the Pnma gadolinium scandate (001)/P$\bar{3}$m1 SrMg$_{2}$As$_{2}$(0001) heterointerface was studied in ML-r²SCAN+rVV10 with HSE06 band edges (remark: 4f levels left out), where its ΔE$_{v}$ (film relative to the substrate) equals -2.60 eV.

Within ML-r²SCAN+rVV10 with HSE06 band edges, the P2/c yttrium tantalate (001)/P3$_{2}$21 CaIr$_{2}$P$_{2}$(10$\bar{1}$0) heterointerface is found to have a ΔE$_{v}$ (film relative to the substrate) of -4.35 eV.

the Cc copper germanium sulfide (010)/I$\bar{4}$2d copper indium sulfide (110) heterointerface, lattice match 2 was studied in ML-r²SCAN+rVV10 with HSE06 band edges, where its ΔE$_{v}$ (film relative to the substrate) equals 0.45 eV.

the P4$_{1}$2$_{1}$2 silica(101)/P$\bar{6}$m2 gallium selenide (0001) heterointerface was studied in ML-r²SCAN+rVV10 with HSE06 band edges, where its ΔE$_{v}$ (film relative to the substrate) equals -3.44 eV.

Within ML-r²SCAN+rVV10 with HSE06 band edges, P63mc CdSe(10-10) on P63/mmc BN(0001) is found to have a ΔE$_{v}$ (film relative to the substrate) of 0.70 eV.

Within ML-r²SCAN+rVV10 with HSE06 band edges, P-4m2 AlInP2(100) [zincblende (110)] on Fm-3m GeTe(100) is found to have a ΔE$_{v}$ (film relative to the substrate) of -1.17 eV.

the P6$_{3}$/mmc InGaO$_{3}$(10$\bar{1}$0)/P6$_{3}$mc zinc oxide (0001)A heterointerface was studied in ML-r²SCAN+rVV10 with HSE06 band edges, where its ΔE$_{v}$ (film relative to the substrate) equals -0.43 eV.

the I4/mmm strontium peroxide (001)/R3m zirconium dichloride (0001) heterointerface was studied in ML-r²SCAN+rVV10 with HSE06 band edges, where its ΔE$_{v}$ (film relative to the substrate) equals -1.53 eV.

the Pnma germanium monosulfide (100)/P4mm barium titanate (100) heterointerface was studied in ML-r²SCAN+rVV10 with HSE06 band edges, where its ΔE$_{v}$ (film relative to the substrate) equals 2.45 eV.

Within ML-r²SCAN+rVV10 with HSE06 band edges, the F$\bar{4}$3m beryllium selenide (110)/Pcca BiGaO$_{3}$(001) heterointerface is found to have a ΔE$_{v}$ (film relative to the substrate) of 1.47 eV.

Within ML-r²SCAN+rVV10 with HSE06 band edges, the P2$_{1}$/c lanthanum disilicate (001)/P2$_{1}$/m vanadium pentoxide (001) heterointerface is found to have a ΔE$_{v}$ (film relative to the substrate) of 1.47 eV.

Within ML-r²SCAN+rVV10 with HSE06 band edges, the Pnma barium disilicate (100)/R$\bar{3}$m potassium lanthanum sulfide (10$\bar{1}$1) heterointerface is found to have a ΔE$_{v}$ (film relative to the substrate) of -1.43 eV.

Within ML-r²SCAN+rVV10 with HSE06 band edges, the F$\bar{4}$3m ErAuSn(100)/Imma silicon triboride (010) heterointerface (remark: 4f levels left out) is found to have a ΔE$_{v}$ (film relative to the substrate) of 1.53 eV.

Pnma Sr2Sn(100) on Cc Cu2SiS3(010) was studied in ML-r²SCAN+rVV10 with HSE06 band edges, where its ΔE$_{v}$ (film relative to the substrate) equals 1.29 eV.

Within ML-r²SCAN+rVV10 with HSE06 band edges, the P4mm barium titanate (110)/I$\bar{4}$2d copper indium diselenide (101) heterointerface is found to have a ΔE$_{v}$ (film relative to the substrate) of -2.49 eV.

Within ML-r²SCAN+rVV10 with HSE06 band edges, Pnnm RuAs2(010) on Cmc21 Bi2GeO5(110) is found to have a ΔE$_{v}$ (film relative to the substrate) of 1.56 eV.

P21/c Bi2O3(010) on P21/c As2S3(010) was studied in ML-r²SCAN+rVV10 with HSE06 band edges, where its ΔE$_{v}$ (film relative to the substrate) equals -0.11 eV.

Within ML-r²SCAN+rVV10 with HSE06 band edges, P4/nmm SrTiN2(001) on F-43m GaAs(100) is found to have a ΔE$_{v}$ (film relative to the substrate) of -1.03 eV.

P42/nmc ZrO2(001) on P-3m1 SnS2(0001) was studied in ML-r²SCAN+rVV10 with HSE06 band edges, where its ΔE$_{v}$ (film relative to the substrate) equals -1.34 eV.

Within ML-r²SCAN+rVV10 with HSE06 band edges, I41/a BaWO4(101) on Fm-3m ZrO2(111) is found to have a ΔE$_{v}$ (film relative to the substrate) of -0.28 eV.

Within ML-r²SCAN+rVV10 with HSE06 band edges, the P$\bar{3}$m1 tin diselenide (0001)/P6$_{3}$/mmc Al$_{5}$C$_{3}$N(0001) heterointerface, lattice match 2 is found to have a ΔE$_{v}$ (film relative to the substrate) of -0.52 eV.

Pna21 BiInO3(010) on P21/c Sr2Al2O5(001) was studied in ML-r²SCAN+rVV10 with HSE06 band edges, where its ΔE$_{v}$ (film relative to the substrate) equals 0.65 eV.

Within ML-r²SCAN+rVV10 with HSE06 band edges, Pbcm PbO(100) on R-3m KErS2(0001), fit 2 (remark: 4f levels left out) is found to have a ΔE$_{v}$ (film relative to the substrate) of -2.14 eV.

Within ML-r²SCAN+rVV10 with HSE06 band edges, I4/mcm RbN3(101) on I4mm BaSrTi2O6(110) [perovskite (100)] is found to have a ΔE$_{v}$ (film relative to the substrate) of 0.29 eV.